Estimated by a model fitted to DFT

The Mo_Al substitutional defect and As on the N sublattice on neighbouring sites in wurtzite AlN was studied in ML-HSE06, where its binding energy of the complex formed via As_N(0) + Mo_Al(-1) → As_N–Mo_Al(-1) equals 0.94 eV.
Within ML-predicted HSE06, the Be_Al-Nb_Al complex in α-Al2O3 (R-3c) is found to have an equilibrium binding energy at the conduction band's bottom of -0.49 eV.
A nearest-neighbor pair of substitutional phosphorus on the strontium sublattice and carbon replacing an oxygen atom in tetragonal SrTiO3 was studied in ML-estimated HSE06, where its E_B (neutral) equals 2.2 eV.
Within ML-HSE06, a complex of an In_Be substitution and a Ti_Be substitution in bromellite (BeO) (remark: shallow levels aren't counted) is found to have a -2/-3 transition level relative to the CBM (downward) of 0.47 eV.
Sc occupying one Ga site directly beside Mg occupying one Ga site in zinc-blende GaAs was studied in ML-HSE06, where its energy gain upon Mg_Ga(-1) + Sc_Ga(0) → Mg_Ga–Sc_Ga(-1) equals 0 eV.
The nearest-neighbour configuration of a single N interstitial and La substituting for Hf in polar orthorhombic HfO2 (Pca21) was studied in surrogate HSE06, where its binding energy (positive if they attract) (between neutral defects) equals 2.33 eV.
A vanadium interstitial defect neighboring a tungsten-for-germanium substitution in rutile germania (P42/mnm, no. 136) was studied in estimated DFT-HSE06 (remark: shallow levels aren't counted), where its trap level Et − Ev (4+/5+) equals 1.36 eV.
Within ML-HSE06, a nearest-neighbor pair of Ta on the Zr site and a B_Zr substitution in monoclinic ZrO2 (P21/c) is found to have a binding energy (positive if they attract) (B_Zr(0) + Ta_Zr(+1) → B_Zr–Ta_Zr(+1)) of 0.22 eV.
Within ML-predicted HSE06, the As_Si-I_Si complex in 4H-SiC is found to have an energy gain upon As_Si(+1) + I_Si(+2) → As_Si–I_Si(+3) of -0.77 eV.
C_i(-2) in ZrSiO4 (zircon-type) was studied in surrogate r2SCAN, where its long-range migration barrier equals 1.48 eV.
Within ML-predicted HSE06, a complex of an As_O substitution and antimony replacing a gallium atom in crystalline InGaZnO4, with Ga and Zn ordered in rows is found to have a complex binding energy, As_O(-1) + Sb_Ga(+2) → As_O–Sb_Ga(+1) of 1.22 eV.
The Ni interstitial and the C-on-Mo substitution on neighbouring sites in 2H-MoS2 was studied in surrogate HSE06 (remark: shallow levels aren't counted), where its -1/-2 level, VBM-referenced equals 1.33 eV.
The 1NN complex of Cl at a site normally held by N with substitutional P on the N site in wurtzite GaN was studied in ML-predicted HSE06 (remark: shallow levels aren't counted), where its +2/0 thermodynamic level (from VBM) equals 2.99 eV.
Within surrogate HSE06, the Mg_Al-Cu_i pair in zinc-blende AlAs is found to have a Fermi-level-dependent binding energy at mid-gap of 0.58 eV.
The -1 state of H on interstitial sites in SiO2 (P3221) (α-quartz) was studied in surrogate r2SCAN, where its long-range migration barrier equals 0.74 eV.
Be on Sc's site next to C on O's site in bixbyite Sc2O3 was studied in estimated HSE06, where its binding energy associated with Be_Sc(-1) + C_O(0) → Be_Sc–C_O(-1) equals 1.12 eV.